monoclinic K25Li2Ag3Bi10 [C2, monoclinic] by ML-HSE06 -> estimated energy gap 0.85 eV
triclinic NiMo3S4 [P-1, triclinic] by ML-HSE06 -> estimated energy gap 0.52 eV
triclinic Ca4ZrTi3Si4O20 [P-1, triclinic] by ML-DD-r2SCANH with spin-orbit coupling -> estimated energy gap 5.93 eV
Cs6O(ClO3)(Cl3)3 [R-3c] by ML-GW (G0W0 from HSE06) -> estimated energy gap 6.51 eV
monoclinic Ag3Mg2PtO6 [C2/m, monoclinic] by ML-HSE06 -> estimated energy gap 0.00 eV
tetragonal CaZnS2 [P-4m2, tetragonal] by ML-G0W0 with spin-orbit coupling -> estimated energy gap 3.79 eV
rhombohedral GaTi21O11 [R3m, rhombohedral] by ML-HSE06 -> estimated energy gap 0.00 eV
tetragonal SrSc2Pt2 [I4/mmm, tetragonal] by ML-HSE06 -> estimated energy gap 0.00 eV
hexagonal LiSmGe [P-62m, hexagonal] by ML-HSE06 (remark: 4f levels left out) -> estimated energy gap 0.00 eV
RaCa7W8O32 [P-4] by ML-GW (G0W0 from HSE06) -> estimated energy gap 6.86 eV
monoclinic Rb15Sb2Te3Au2O24 [C2/m, monoclinic] by ML-HSE06 -> estimated energy gap 2.03 eV
Ba12Te3P6W20Se38 [P-1] by ML-HSE06 -> estimated energy gap 1.36 eV
KAg7Al8O16 [P1] by ML-evGW0 -> estimated energy gap 3.37 eV
hexagonal Rb3Ga2IrO6 [P63/mcm, hexagonal] by ML-HSE06 -> estimated energy gap 3.23 eV
tetragonal ordered ZnTe0.25S0.75 [I-42m, tetragonal] by ML-HSE06 -> estimated energy gap 2.69 eV
Sm2Ru2O7 [Fd-3m] by ML-HSE06 (remark: 4f levels left out) -> estimated energy gap 1.54 eV